crystal	symmetry	method	elastic constant C33 [GPa]
Pd4ZnAl5	P4/mmm, No. 123	ML-DFT (r2SCAN)	175
NaLa2IO6	P2_1/c, No. 14	ML-DFT (r2SCAN)	136
TiMgGa3	Cmcm, No. 63	ML-DFT (r2SCAN)	167
Ti2GeCoPt2Al2	P-4m2, No. 115	ML-DFT (r2SCAN)	223
YSn4Ir2	I4/mmm, No. 139	ML-DFT (r2SCAN)	193
Bi4MnSe7	C2/m	ML-DFT (r2SCAN)	50
CaPd5Si2	Immm, No. 71	ML-DFT (r2SCAN)	183
V2Ir3	P4/nbm, No. 125	ML-DFT (r2SCAN)	480
C30H41KO6Si	R3m, No. 160	ML-r2SCAN+rVV10	21
HfTiGa2Te2	Amm2	ML-DFT (r2SCAN)	89
Ba2Ru7Al12	P-6, No. 174	ML-DFT (r2SCAN)	180
Lu2Rh2In	P4/mbm, No. 127	ML-DFT (r2SCAN)	142
KNaY2Se4	R-3	ML-r2SCAN+rVV10	69
BaAgTi2Si	Imm2, No. 44	ML-DFT (r2SCAN)	97
Y3AlC	Cmcm, No. 63	ML-DFT (r2SCAN)	137
Mg48MnZn7Ir8	I4/mmm, No. 139	ML-DFT (r2SCAN)	87
Y5Fe2As	Fmmm, No. 69	ML-DFT (r2SCAN)	89
C2H8NNaO6P2	P-1	ML-r2SCAN+rVV10	56
SrBiCuO2S	P4/nmm, No. 129	ML-DFT (r2SCAN)	104
Fe4B6Mo4C3	C2/m, No. 12	ML-DFT (r2SCAN)	499
Ga8B	I4/mmm, No. 139	ML-DFT (r2SCAN)	91
BaScP2S6	P-1, No. 2	ML-DFT (r2SCAN)	55
SnMoO5	I-4m2, No. 119	ML-r2SCAN+rVV10	128
Ba4Ir3C5	C2/m, No. 12	ML-DFT (r2SCAN)	121
VRh2Zn	Pmmm, No. 47	ML-DFT (r2SCAN)	296
PaMn16Cr3Se32	Cm, No. 8	ML-DFT (r2SCAN)	76
Nd(SO4)(OH)	P21/c	ML-DFT (r2SCAN)	133
SrCo3Ge2	P6_3/mmc, No. 194	ML-DFT (r2SCAN)	138
Li2CaO2	P6_3/mmc, No. 194	ML-DFT (r2SCAN)	185
Pd7Al13	Pm	ML-DFT (r2SCAN)	219
Sr2Pd2Pt2As3	P-3, No. 147	ML-DFT (r2SCAN)	146
CaGe5O11	Pnma, No. 62	ML-DFT (r2SCAN)	300